These calculated values have been blurred a little, so none is exact.

With approximate r²SCAN+rVV10 with HSE06 band edges, the CBM of ScN relative to MgS for a ScN(100)/MgS(100) junction is about -2.29 eV.
Going by approximate DFT (r2SCAN), the migration barrier for 3D percolation for interstitial Br diffusion in ZnSe (zinc selenide) (singly negative) should be 0.11 eV.
Modelling the N_O–Si_Sc pair in cubic Sc2O3 (remark: N_O–Si_Sc(+6) may not be converged; the host may rearrange around N_O–Si_Sc(+6)) with approximate PBE0, one finds that the (6+/5+) charge transition level above the VBM is about 1.1 eV.
The entry for Co in Cu at 550 K records the approximate DFT (r2SCAN) ΔG_seg (bulk → GB) as about 0.14 eV.
The approximate HSE06 + SOC prediction for the CBM of AlAs0.125P0.875 relative to In0.125Ga0.875P of In0.125Ga0.875P/AlAs0.125P0.875 on GaP(001) is about -0.62 eV.
According to approximate hybrid DFT (HSE06), the Eb for Y_Ca^+ + H_i^- ⇌ (Y_Ca–H_i)^0 (energy released on pairing) for Y on Ca's site next to interstitial H in CaF2 (Fm-3m) equals about 0.00 eV.
According to approximate r²SCAN+rVV10, the unrelaxed work of separation W_sep for monolayer MoSSe (S side down) on Mo(100) (remark: the sheet didn't stay whole) equals about 2.4 J m-2.
Within approximate DFT (r2SCAN), the ΔE_seg (GaAs bulk → interface) for the Se-on-As or Se-on-P substitutional defect at the interface of In0.5Ga0.5P on (001) GaAs (sheet concentration of 1.56×10¹⁴ atoms/cm²) comes to about -0.10 eV.
Note that the approximate DFT (r2SCAN) (0 0 1) in-plane migration barrier for interstitial Be diffusion in WSe2 (tungsten selenide) (P63/mmc, hexagonal, bulk 2H, doubly positive) is 0.98 eV.
